Learned estimates of DFT results (not calculations)

Q: What does ML-HSE06 + SOC give for a HgxMg1−xSe (x = 0.25)/In0.5Ga0.5As0.875P0.125 heterostructure on In0.75Al0.25As(001) (remark: this method failed a lab check)?
A: The CBM of In0.5Ga0.5As0.875P0.125 relative to Hg0.25Mg0.75Se is -0.40 eV.

Q: What does ML-HSE06 + SOC give for an InxGa1−xAs (x = 0.5)/AlxGa1−xAs (x = 0.9375) heterostructure on In0.375Al0.625As(001) (remark: this method failed a lab check)?
A: The CBM of Al0.9375Ga0.0625As relative to In0.5Ga0.5As is 0.58 eV.

Q: What does ML-HSE06 + SOC give for GaSb/In0.5Al0.5As on GaSb(110) (remark: this method failed a lab check)?
A: The CBM of In0.5Al0.5As relative to GaSb is -0.54 eV.

Q: What does ML-HSE06 + SOC give for In0.375Al0.625As/In0.75Al0.125Ga0.125As0.875P0.125 on GaAs0.5Sb0.5(001) (remark: this method failed a lab check)?
A: The CBM of In0.75Al0.125Ga0.125As0.875P0.125 relative to In0.375Al0.625As is -0.62 eV.

Q: What does ML-HSE06 + SOC give for a CdS1−xSex (x = 0.5)/In0.375Al0.625As0.75Sb0.25 heterostructure on InP(001) (remark: this method failed a lab check)?
A: The CBM of In0.375Al0.625As0.75Sb0.25 relative to CdS0.5Se0.5 is 0.83 eV.

Task: estimate the ML-HSE06 + SOC result for In0.8125Ga0.1875P/In0.25Ga0.75As on GaAs(110) (remark: this method failed a lab check).
Answer: CBM of In0.25Ga0.75As relative to In0.8125Ga0.1875P -0.16 eV

Task: estimate the ML-HSE06 + SOC result for a Hg0.6875Zn0.1875Cd0.125S0.0625Te0.9375/MgTe heterostructure on ZnTe(110) (remark: this method failed a lab check).
Answer: CBM of MgTe relative to Hg0.6875Zn0.1875Cd0.125S0.0625Te0.9375 1.48 eV

Task: estimate the ML-HSE06 + SOC result for an In0.125Al0.3125Ga0.5625N/AlxGa1−xN (x = 0.3125) heterostructure on In0.0625Al0.9375N(0001) (remark: this method failed a lab check).
Answer: CBM of Al0.3125Ga0.6875N relative to In0.125Al0.3125Ga0.5625N 0.42 eV